Estimated by a model fitted to DFT

## trirutile-type Bi2MgO6(110) on a NaCl-type TmN(100) substrate
ML-r2SCAN+rVV10 results
work of separation (WoS): 2.9 J/m²

## R-3m GeSb2Te4(0001) on Fm-3m LiCl(100)
ML-r2SCAN+rVV10 results
work of separation (WoS): 0.2 J/m²

## cubic NiAl(111) on a TiSi2(001) [Cmcm] substrate
ML-r2SCAN+rVV10 results
work of separation (WoS): 3.5 J/m²

## Pm-3m Ti3AlC(100) on P63/mmc Ti2InN(0001)
ML-r2SCAN+rVV10 results
work of separation (WoS): 4.1 J/m²

## tetragonal Sr2ZnN2(110) on a scheelite-type CaWO4(101) substrate
ML-r2SCAN+rVV10 results
work of separation (WoS): 1.2 J/m²

## pyrochlore Bi2Ru2O7(100) on a cubic KBr(100) substrate
ML-r2SCAN+rVV10 results
remark: this method failed a lab check: work of separation
work of separation (WoS): 0.4 J/m²

## rhombohedral CuAlO2(11-20) on a hexagonal WSe2(0001) substrate
ML-r2SCAN+rVV10 results
work of separation (WoS): 0.4 J/m²

## P6/mmm SrAg5(10-10) on P212121 BeO2H2(001)
ML-r2SCAN+rVV10 results
remark: this method failed a lab check: work of separation
work of separation (WoS): 0.8 J/m²

## rhombohedral Ni3Se2(10-11) on a hexagonal MoP(10-10) substrate
ML-r2SCAN+rVV10 results
work of separation (WoS): 1.5 J/m²

## orthorhombic CaAg(001) on a tetragonal CuAl2(101) substrate
ML-r2SCAN+rVV10 results
work of separation (WoS): 1.9 J/m²

## hexagonal MoSe2(0001) on a cubic ZnTe(111)A substrate
ML-r2SCAN+rVV10 results
work of separation (WoS): 0.3 J/m²

## ε-Ni3N(0001) on a rhombohedral Bi(01-15) substrate
ML-r2SCAN+rVV10 results
work of separation (WoS): 2 J/m²

## cubic KMnF3(100) on a PbFCl-type LaSF(001) substrate
ML-r2SCAN+rVV10 results
work of separation (WoS): 0.9 J/m²

## Pnma ZrPtGe(100) on P4/nmm TmOI(001)
ML-r2SCAN+rVV10 results
remark: this method failed a lab check: work of separation
work of separation (WoS): 1.2 J/m²

## GdFeO3-type SrRuO3(010) on a cubic ZnS(100) substrate
ML-r2SCAN+rVV10 results
remark: this method failed a lab check: work of separation
work of separation (WoS): 1.6 J/m²

## tetragonal Pd4Se(100) on a TiO2(101) [I41/amd] substrate
ML-r2SCAN+rVV10 results
remark: this method failed a lab check: work of separation
work of separation (WoS): 1 J/m²